Calculated results with some random noise added

With approximate HSE06, we obtain for substitutional nitrogen on the oxygen sublattice next to a vacancy on the oxygen site in monoclinic ZrO2 [P21/c] a ε(+4/+1) above the valence band maximum of 1.48 eV.

Calculations on the La-on-Hf substitution adjacent to the Li_i defect in monoclinic HfO2 with approximate HSE06 yield a ε(+1/0) − E_V of 0.44 eV.